Compound, Space group, Theory, Phonon-limited resistivity at 300 K [μΩ cm]
In7PbO12, "R-3, no. 148", ML-DFT-PBEsol, 21